Output of a DFT surrogate for known or invented materials (not first-principles results).

SiAg2HgS4 (P-1), Ag migration by the interstitial mechanism, charge: 1, path: the easiest by ML-HSE06 on a learned potential's paths -> activation energy for migration 0.16 eV
Pb2Cs2Se3 (C2/c, No. 15) by ML-r²SCAN+rVV10 (remark: without LO-TO splitting) -> highest Γ-point phonon frequency 175 1/cm
Fm-3m LiBr(100) on F-43m InAs(110) by ML-r²SCAN+rVV10 with HSE06 band edges -> VBM of LiBr relative to InAs -2.26 eV
RhNi2Al (Cmmm, No. 65) by ML-r²SCAN -> modulus of rigidity 96 GPa
Co2Tb3C6 (P63/m, No. 176) by ML-r²SCAN -> modulus of rigidity 70 GPa
crystalline Be3CoS4 on amorphous ZrO2 with 4.5 O/nm² between them by ML-r²SCAN (remark: a learned potential made the glass) -> work of separation with slabs frozen at the interface geometry 3.67 J m-2
ordered CdTe0.75S0.25 (R3m, No. 160), Li_{Cd} center by ML-DD-RSH-CAM (remark: further charges may be stable) -> acceptor ionization energy (0/-1) 0.05 eV
Ni2Hf4CaSb6 (R3c, No. 161) by ML-HSE -> high-frequency dielectric constant 20.2